Machine-learning estimates, not calculations

Task: estimate the ML-r²SCAN+rVV10 result for the Ta3Al2C(100) [P4132]/YB2(10-11) [P6/mmm] interface.
Answer: work of interfacial separation 4.1 J/m^2

Task: estimate the ML-r²SCAN+rVV10 result for the Co2FeSi(111) [Fm-3m]/NaN3(11-20) [R-3m] interface (remark: this method failed a lab check: work of separation).
Answer: work of interfacial separation 0.6 J/m^2

Task: estimate the ML-r²SCAN+rVV10 result for the InTe(111) [Fm-3m]/MoP2(111) [Cmc21] interface.
Answer: work of interfacial separation 1.23 J/m^2

Task: estimate the ML-r²SCAN+rVV10 result for the Nb2C(100) [Pnma]/FeAs2(001) [Pnnm] interface (remark: this method failed a lab check: work of separation).
Answer: work of interfacial separation 3.22 J/m^2

Q: What does ML-r²SCAN+rVV10 give for the K(111) [Im-3m]/CuAl2(211) [I4/mcm] interface?
A: The work of interfacial separation is 1.01 J/m^2.

Task: estimate the ML-r²SCAN+rVV10 result for the Li(110) [Im-3m]/Sr3SnO(100) [Pm-3m] interface.
Answer: work of interfacial separation 1.18 J/m^2

Task: estimate the ML-r²SCAN+rVV10 result for Pnma Sr2Ge(001) on P3121 AlPO4(0001).
Answer: work of interfacial separation 2.2 J/m^2

Q: What does ML-r²SCAN+rVV10 give for Pm-3m MgAg(100) on Pnma Co2Si(100)?
A: The work of interfacial separation is 3.21 J/m^2.

Task: estimate the ML-r²SCAN+rVV10 result for the YZn(100) [Pm-3m]/Ru2Si(010) [Pnma] interface.
Answer: work of interfacial separation 3.57 J/m^2

Task: estimate the ML-r²SCAN+rVV10 result for the NbPd3(112) [I4/mmm]/NdHg(111) [Pm-3m] interface.
Answer: work of interfacial separation 2.9 J/m^2

Q: What does ML-r²SCAN+rVV10 give for the Pb(100) [Fm-3m]/WSi2(101) [I4/mmm] interface?
A: The work of interfacial separation is 1.44 J/m^2.

Task: estimate the ML-r²SCAN+rVV10 result for F-43m AlSb(110) on C2/m Y2Si2O7(010).
Answer: work of interfacial separation 0.43 J/m^2

Q: What does ML-r²SCAN+rVV10 give for the W(110) [Im-3m]/BeS(110) [F-43m] interface (remark: this method failed a lab check: work of separation)?
A: The work of interfacial separation is 1.78 J/m^2.

Task: estimate the ML-r²SCAN+rVV10 result for the CoSn2(110) [I4/mcm]/Fe(110) [Im-3m] interface.
Answer: work of interfacial separation 2.87 J/m^2

Task: estimate the ML-r²SCAN+rVV10 result for P4/mmm FePt(100) on I-42d ZnGeAs2(110) (remark: this method failed a lab check: work of separation).
Answer: work of interfacial separation 2.32 J/m^2

Q: What does ML-r²SCAN+rVV10 give for the Ag3PO4(100) [P-43n]/Li3TaO4(001) [C2/c] interface?
A: The work of interfacial separation is 1.18 J/m^2.